Surrogate-model predictions for real and hypothetical materials:

crystal & space group & system & method & remark & result \\
\hline
ScFeF$_{6}$ & R$\bar{3}$ & zirconium substitutional on scandium (ZrSc), under the most favorable growth conditions for the defect & ML-r²SCAN with HSE06 band edges & further charges may be stable & defect formation energy at mid-gap -1.19 eV \\
ErB3O6 & Pca21, No. 29 & Hf interstitial & an ML model of the study of a defect (r²SCAN, against HSE06's band edges) & further charges may be stable & ΔH$_{f}$ of the defect at E$_{F}$ = E$_{VBM}$ + E$_{g}$/2 in its most favorable growth limit 6.29 eV \\
Sr2DyVO6 & P21/c & Dy vacancy, in the growth that favours it most & ML-r²SCAN with HSE06 band edges & further charges may be stable & defect formation energy at mid-gap 2.26 eV \\
gallium(III) oxide (Ga$_{2}$O$_{3}$) & C2/m & rhodium substitutional on gallium (RhGa) & an ML model of the study of a defect (r²SCAN, against HSE06's band edges) & further charges may be stable & ΔH$_{f}$ of the defect at E$_{F}$ = E$_{VBM}$ + E$_{g}$/2 in its most favorable growth limit 0.18 eV \\
layered perovskite Ca$_{3}$Ti$_{2}$O$_{7}$ & - & nitrogen substitutional on oxygen (NO), under the most favorable growth conditions for the defect & ML-r²SCAN with HSE06 band edges & further charges may be stable & defect formation energy at mid-gap 1.99 eV \\
SrZn$_{2}$S$_{3}$ & P$\bar{3}$m1 & zinc-on-strontium antisite (ZnSr), under the most favorable growth conditions for the defect & ML-r²SCAN with HSE06 band edges & further charges may be stable & defect formation energy at mid-gap 0.49 eV \\
In7GaP8 & F-43m & Se on P's site, in the growth that favours it most & ML-r²SCAN+rVV10 with HSE06 band edges & further charges may be stable & defect formation energy at mid-gap -0.15 eV \\
Mg$_{2}$SnSe$_{4}$ & I$\bar{4}$ & magnesium-on-tin antisite (MgSn), under the most favorable growth conditions for the defect & ML-r²SCAN+rVV10 with HSE06 band edges & further charges may be stable & defect formation energy at mid-gap 1.87 eV \\
antimony triselenide (Sb$_{2}$Se$_{3}$) & C2/m & selenium-on-antimony antisite (SeSb), under the most favorable growth conditions for the defect & ML-r²SCAN+rVV10 with HSE06 band edges & further charges may be stable & defect formation energy at mid-gap 0.80 eV \\
Ga$_{3}$O$_{3}$(PO$_{4}$) & R3m & nitrogen interstitial (N$_{\mathrm{i}}$), under the most favorable growth conditions for the defect & ML-r²SCAN with HSE06 band edges & further charges may be stable & defect formation energy at mid-gap 5.36 eV \\
Ba$_{5}$Sr$_{15}$As$_{8}$O$_{8}$ & Ima2 & vacant strontium site (VSr), under the most favorable growth conditions for the defect & ML-r²SCAN with HSE06 band edges & further charges may be stable & defect formation energy at mid-gap 0.97 eV \\
BaBi$_{2}$O$_{4}$ & Cmcm & manganese substitutional on bismuth (MnBi) & an ML model of the study of a defect (r²SCAN, against HSE06's band edges, with one trapped carrier's self-interaction removed) & further charges may be stable & ΔH$_{f}$ of the defect at E$_{F}$ = E$_{VBM}$ + E$_{g}$/2 in its most favorable growth limit 0.95 eV \\